# Approximate values from a learned model

amorphous Co61Fe21B18 was studied in ML-r²SCAN (remark: a learned potential made the glass), where its density equals 8.15 g/cm³.

amorphous In70Ag16Te14 was studied in ML-r2SCAN+rVV10 (remark: a learned potential made the glass), where its density equals 6.76 g/cm³.

Within ML-r²SCAN, melt-quenched amorphous Fe51P27Co22 (remark: a learned potential made the glass) is found to have a density of 7.21 g/cm³.

Within ML-r²SCAN, melt-quenched amorphous Ni50Co33Zr17 (remark: a learned potential made the glass) is found to have a density of 8.51 g/cm³.

amorphous Si91Al9 oxynitride with 34% N was studied in ML-r2SCAN+rVV10 (remark: a learned potential made the glass), where its density equals 2.63 g/cm³.

glassy Ta0.89Al0.11O1.15N0.83 was studied in ML-r2SCAN+rVV10 (remark: a learned potential made the glass), where its density equals 8.41 g/cm³.

Within ML-r²SCAN, melt-quenched amorphous Fe40B30W17Ca13 (remark: a learned potential made the glass) is found to have a density of 7.71 g/cm³.

Within ML-r2SCAN+rVV10, glassy Te37In35Ge14Sb14 (remark: a learned potential made the glass) is found to have a density of 6.00 g/cm³.

amorphous Ta91Al9 oxide was studied in ML-r2SCAN+rVV10 (remark: a learned potential made the glass), where its density equals 7.19 g/cm³.

amorphous Al72Ba14Si10Bi4 oxide was studied in ML-r2SCAN+rVV10 (remark: a learned potential made the glass), where its density equals 3.69 g/cm³.

Within ML-r2SCAN+rVV10, amorphous Zn86Al7In7 oxide (remark: a learned potential made the glass) is found to have a density of 5.46 g/cm³.

glassy Al2O3-HfO2-Ta2O5-SiO2 (molar ratio 23.6:34.7:15.3:26.4) was studied in ML-r2SCAN+rVV10 (remark: a learned potential made the glass), where its density equals 5.81 g/cm³.

Within ML-r2SCAN+rVV10, glassy In2O3-SnO2-MgO-Ga2O3 (molar ratio 55.1:34.6:7.9:2.4) (remark: a learned potential made the glass) is found to have a density of 6.66 g/cm³.

glassy HfO2-MgO-CaO (molar ratio 53:40:7) was studied in ML-r2SCAN+rVV10 (remark: a learned potential made the glass), where its density equals 7.08 g/cm³.

Within ML-r2SCAN+rVV10, glassy Sc2O3-doped HfO2 (5.8 mol% Sc2O3) (remark: a learned potential made the glass) is found to have a density of 9.02 g/cm³.

Within ML-r2SCAN+rVV10, amorphous Fe88Co12 oxynitride with 84% N (remark: a learned potential made the glass) is found to have a density of 5.63 g/cm³.

Within ML-r2SCAN+rVV10, glassy Nb2O5-TiO2-La2O3 (molar ratio 48.8:34.7:16.5) (remark: a learned potential made the glass) is found to have a density of 4.82 g/cm³.

glassy B39Ni28Si25P8 was studied in ML-r²SCAN (remark: a learned potential made the glass), where its density equals 4.99 g/cm³.

glassy HfO2-ZrO2-Y2O3 (molar ratio 63.4:27.3:9.3) was studied in ML-r2SCAN+rVV10 (remark: a learned potential made the glass), where its density equals 7.81 g/cm³.

amorphous Si93Al7 oxynitride with 33% N was studied in ML-r2SCAN+rVV10 (remark: a learned potential made the glass), where its density equals 2.60 g/cm³.

Within ML-r2SCAN+rVV10, amorphous Ga69Zn31 oxide (remark: a learned potential made the glass) is found to have a density of 5.26 g/cm³.

glassy P2O5-doped ZrO2 (6.4 mol% P2O5) was studied in ML-r2SCAN+rVV10 (remark: a learned potential made the glass), where its density equals 5.10 g/cm³.

glassy Te41Ge34Se25 was studied in ML-r2SCAN+rVV10 (remark: a learned potential made the glass), where its density equals 4.99 g/cm³.

glassy Ge33Te31Sb19Se17 was studied in ML-r2SCAN+rVV10 (remark: a learned potential made the glass), where its density equals 5.45 g/cm³.

Within ML-r2SCAN+rVV10, glassy HfO2-Ta2O5-SiO2 (molar ratio 74.1:17.6:8.2) (remark: a learned potential made the glass) is found to have a density of 8.43 g/cm³.

glassy HfO2-La2O3-Na2O (molar ratio 75:18.8:6.3) was studied in ML-r2SCAN+rVV10 (remark: a learned potential made the glass), where its density equals 7.89 g/cm³.

Within ML-r²SCAN, glassy Zr57N43 (remark: a learned potential made the glass) is found to have a density of 6.39 g/cm³.

amorphous B59Tc22Hf19 oxide was studied in ML-r2SCAN+rVV10 (remark: a learned potential made the glass), where its density equals 4.28 g/cm³.

Within ML-r2SCAN+rVV10, glassy Hf0.8Al0.12Mg0.08O0.93N0.62 (remark: a learned potential made the glass) is found to have a density of 9.00 g/cm³.

Within ML-r2SCAN+rVV10, amorphous Si58B33Cu9 oxide (remark: a learned potential made the glass) is found to have a density of 2.27 g/cm³.

Within ML-r2SCAN+rVV10, glassy In2O3-ZnO-GeO2 (molar ratio 39.9:43.4:16.8) (remark: a learned potential made the glass) is found to have a density of 6.28 g/cm³.

Within ML-r2SCAN+rVV10, glassy Ge38Si30Te27S5 (remark: a learned potential made the glass) is found to have a density of 4.50 g/cm³.